Estimates, from a fitted model

For each compound: ML-estimated Debye temperature [K]; ML-estimated melting point [K]
MoYGe is 326 2100
Ge3TeRh4 is 309 1500
PtHfSb is 223 1800
PtCaB is 279 1600
PrSb2Pt2 is 193 1700
BiSe2 is 150 930
NiMn3Si is 482 1400
Sn13Fe4La3 [Pm-3n] is 248 1200
LaSc is 201 1300
GaNa3Cs3F9 is 253 910
Na2Ge2Ta2O is 252 1500
V2Ba is 171 1200
ZnVS3 is 290 1300
RuCrBaSi2 is 312 1600
AuSn1.98Si0.02 is 168 670
Nb0.98Hf0.02 is 267 2700